# Machine-learning estimates (not simulated directly)

At the ML-r2SCAN level, amorphous Si45La31Hf24 oxynitride with 29% N (remark: a learned potential made the glass) shows a static dielectric constant of 16.
According to ML-r2SCAN, a-B₀.₃₉Si₀.₃₇La₀.₁₆Al₀.₀₈O₁.₂₂₅N₀.₃₀₆ (remark: a learned potential made the glass) has a static dielectric constant of 8.
At the ML-r2SCAN level, amorphous Fe57As13N15Si15 at 2.296 g/cm³ (remark: a learned potential made the glass) shows a static dielectric constant of 16.
At the ML-r2SCAN level, amorphous 67.5SnO₂·21.2Ga₂O₃·11.3In₂O₃ (remark: a learned potential made the glass) shows a static dielectric constant of 14.
At the ML-r2SCAN level, amorphous 30.7In₂O₃·35.3ZnO·34TeO₂ (remark: a learned potential made the glass) shows a static dielectric constant of 16.
According to ML-r2SCAN, amorphous Ta35Sn11Se27Te27 (remark: a learned potential made the glass) has a static dielectric constant of 22.
At the ML-r2SCAN level, a-Hf₂₉Zn₂₆Se₄₅ (remark: a learned potential made the glass) shows a static dielectric constant of 17.
According to ML-r2SCAN, a-Si₀.₈₃B₀.₁₄Al₀.₀₃O₀.₅₅₅N₀.₉₀₆ (remark: a learned potential made the glass) has a static dielectric constant of 6.5.
At the ML-r2SCAN level, amorphous Si85Fe15 oxynitride with 29% N (remark: a learned potential made the glass) shows a static dielectric constant of 6.0.
According to ML-r2SCAN, a-Ag₄Ge₉Sb₂₃Te₆₄ (remark: a learned potential made the glass) has a static dielectric constant of 41.
At the ML-r2SCAN level, amorphous B54H20C13N13 at 2.484 g/cm³ (remark: a learned potential made the glass) shows a static dielectric constant of 11.
At the ML-r2SCAN level, amorphous Zr67La25Sn8 oxide (remark: a learned potential made the glass) shows a static dielectric constant of 23.
At the ML-r2SCAN level, a-Ge₂₉Si₃₃Se₃₈ (remark: a learned potential made the glass) shows a static dielectric constant of 13.
At the ML-r2SCAN level, amorphous 95.8SiO₂·4.2Nb₂O₅ (remark: a learned potential made the glass) shows a static dielectric constant of 4.2.
At the ML-r2SCAN level, amorphous P68Si19B13 oxide (remark: a learned potential made the glass) shows a static dielectric constant of 4.6.
At the ML-r2SCAN level, amorphous 92.5HfO₂·7.5B₂O₃ (remark: a learned potential made the glass) shows a static dielectric constant of 17.